Surrogate-model predictions

tetragonal NbAs (103)/AlB2-type YbSi2 (11-21) interface / estimated r2SCAN+rVV10 / interfacial work of separation: 1.68 J/m^2
tetragonal MoO2 (100)/orthorhombic PtF4 (010) interface / estimated r2SCAN+rVV10 (remark: this method failed a lab check: work of separation) / interfacial work of separation: 0.78 J/m^2
P63/mmc NiSb(0001) on Pm-3m TiRu(110) / estimated r2SCAN+rVV10 / interfacial work of separation: 3.98 J/m^2
cubic Laves phase PrPt2 (111)/fluorite CaF2 (110) interface / estimated r2SCAN+rVV10 (remark: this method failed a lab check: work of separation) / interfacial work of separation: 0.99 J/m^2
C15 YNi2 (110)/trigonal Ti3O (10-11) interface / estimated r2SCAN+rVV10 / interfacial work of separation: 3.7 J/m^2
P63/mmc Os(0001) on Fm-3m Rb2S(111) / estimated r2SCAN+rVV10 (remark: this method failed a lab check: work of separation) / interfacial work of separation: 0.54 J/m^2
cubic YP (100)/hexagonal MoSe2 (0001) interface / estimated r2SCAN+rVV10 (remark: this method failed a lab check: work of separation) / interfacial work of separation: 0.46 J/m^2
hexagonal Pt2B (10-10)/monoclinic Bi2O3 (010) interface / estimated r2SCAN+rVV10 (remark: this method failed a lab check: work of separation) / interfacial work of separation: 0.99 J/m^2